Formula, Method, Remark, Result
"La₀.₅Bi₀.₅Lu₀.₅Y₀.₅O₃–LaScO₃ heterointerface, pseudomorphic on LaYO₃(001)", an ML model of a dielectric-dependent hybrid with spin–orbit coupling, this method failed a lab check, E_v(La₀.₅Bi₀.₅Lu₀.₅Y₀.₅O₃) - E_v(LaScO₃) 0.62 eV
LaLuO3/KTaO3 on PbSnO3(001), an ML model of a dielectric-dependent hybrid with spin–orbit coupling, this method failed a lab check, E_v(LaLuO₃) - E_v(KTaO₃) 0.24 eV
β-Al1.25Ga0.75O3/β-Al1.5In0.25Ga0.25O3 on β-Al1.25Ga0.75O3(−201), an ML model of a dielectric-dependent hybrid with spin–orbit coupling, this method failed a lab check, E_v(β-Al₁.₂₅Ga₀.₇₅O₃) - E_v(β-Al₁.₅In₀.₂₅Ga₀.₂₅O₃) -0.20 eV
"AgSbO₃–KTaO₃ heterointerface, pseudomorphic on LaScO₃(001)", an ML model of a dielectric-dependent hybrid with spin–orbit coupling, this method failed a lab check, E_v(AgSbO₃) - E_v(KTaO₃) 0.66 eV
"SrZrO₃–SrSnO₃ heterointerface, pseudomorphic on BaMnTe₃(001)", an ML model of a dielectric-dependent hybrid with spin–orbit coupling, this method failed a lab check, E_v(SrZrO₃) - E_v(SrSnO₃) 0.14 eV
Ca0.5Pb0.5GeO3/CaHfO3 on NaTa0.5Sb0.5O3(001), an ML model of a dielectric-dependent hybrid with spin–orbit coupling, this method failed a lab check, E_v(Ca₀.₅Pb₀.₅GeO₃) - E_v(CaHfO₃) 1.13 eV
"β-AlGaO₃–β-Al₀.₇₅In₀.₅Ga₀.₇₅O₃ heterointerface, pseudomorphic on β-In₀.₂₅Ga₁.₇₅O₃(001)", an ML model of a dielectric-dependent hybrid with spin–orbit coupling, this method failed a lab check, E_v(β-AlGaO₃) - E_v(β-Al₀.₇₅In₀.₅Ga₀.₇₅O₃) -0.14 eV
"β-Al₁.₅In₀.₂₅Ga₀.₂₅O₃–β-In₀.₅Al₀.₅GaO₃ heterointerface, pseudomorphic on β-Al₁.₂₅Ga₀.₇₅O₃(−201)", an ML model of a dielectric-dependent hybrid with spin–orbit coupling, this method failed a lab check, E_v(β-Al₁.₅In₀.₂₅Ga₀.₂₅O₃) - E_v(β-Al₀.₅In₀.₅GaO₃) -0.61 eV